Machine-learning estimates, not calculations

Formula & Functional & Remark & W_sep [J/m^2] \\
\hline
rhombohedral NaBiO3 (0001)/trigonal SrMg2Sb2 (0001) interface & surrogate r²SCAN+rVV10 & - & 1.39 \\
hexagonal AlTi4N3 (0001)/hexagonal CdBr2 (0001) interface & surrogate r²SCAN+rVV10 & this method failed a lab check: work of separation & 1.58 \\
hexagonal Pt2Si3 (0001)/rhombohedral RbLaS2 (10-14) interface & surrogate r²SCAN+rVV10 & this method failed a lab check: work of separation & 0.97 \\
cubic ScPt3 (100)/trigonal MgAl2C2 (0001) interface & surrogate r²SCAN+rVV10 & this method failed a lab check: work of separation & 3.19 \\
hexagonal Tc (0001)/tetragonal CdAs2 (100) interface & surrogate r²SCAN+rVV10 & this method failed a lab check: work of separation & 2.33 \\
cubic C (110)/orthorhombic Rh2S3 (010) interface & surrogate r²SCAN+rVV10 & - & 2.88 \\
cubic ZrIr3 (111)/orthorhombic AuSn4 (010) interface & surrogate r²SCAN+rVV10 & - & 2.63 \\
hexagonal Pt2Si3 (0001)/orthorhombic BaCO3 (100) interface & surrogate r²SCAN+rVV10 & this method failed a lab check: work of separation & 0.72 \\